Estimates from a network trained on simulations for possibly hypothetical materials (not simulated directly):

compound, symmetry, method, absorptive part ε_2 of the complex permittivity for 633 nm light
TiHfIn, #194, ML-r2SCAN, 22
RuNi2Zn, #123, ML-r2SCAN, 31
Ta4RhC2Se, #187, ML-r2SCAN, 21
ScPdIn2, #139, ML-r2SCAN, 21
In15Rh2S3, #123, ML-r2SCAN+rVV10, 25
Ca2Tl12Bi4As9I3, #156, ML-r2SCAN+rVV10, 15
HfZr2Ni2CuZn3, #6, ML-r2SCAN, 27
YHf2Ga2, P4/mbm, ML-r2SCAN, 12
HfAlB4, #71, ML-r2SCAN, 15
Mn2AlGe, #123, ML-r2SCAN, 21
Sr3Zn8In, R3m, ML-r2SCAN, 21
Y8PtGe2, #12, ML-r2SCAN, 16
La4Sc5Ge2, #225, ML-r2SCAN, 20
Dy3Fe3Ni6SnIr6, Pmmn, ML-r2SCAN, 29
Cu2Co5Pt5, #12, ML-r2SCAN, 25
SrFe2Ni4, #139, ML-r2SCAN, 22
LaPdGe3, #10, ML-r2SCAN, 19
ScTiCo, #189, ML-r2SCAN, 20
Mo2VCr3, #166, ML-r2SCAN, 41
Sr2MgNi3Zn4, P-43m, ML-r2SCAN, 14
CaTi2Co2, #139, ML-r2SCAN, 20
Y4Nb3VSi4, #12, ML-r2SCAN, 20
Hf5TaC6, #12, ML-r2SCAN, 11
La6SiMoAs3P3, #12, ML-r2SCAN, 10